Estimated by a model fitted to DFT

We ran surrogate r²SCAN+rVV10 on SnTe(110) with a Ru5Si3(110) overlayer (remark: this method failed a lab check: work of separation) and found that its work of separation is 2.28 J/m².
We ran surrogate r²SCAN+rVV10 on Ag2BaS2(10-11) with a V3B4(001) overlayer (remark: this method failed a lab check: work of separation) and found that its work of separation is 1.58 J/m².